Crystal	Space group	Functional	Efficiency of an ideal solar cell 0.5 μm thick by direct absorption [%]
CaMgSi	Pnma	ML-r2SCAN shifted to the HSE06 gap	4.6
Ge12H12Br4V2O4	C2/c	ML-r2SCAN+rVV10 shifted to the HSE06 gap	9.8
LiAg2AsS4	I-42m	ML-r2SCAN shifted to the HSE06 gap	20.6
LiGa3As2Se2	P-4m2	ML-r2SCAN shifted to the HSE06 gap	24.5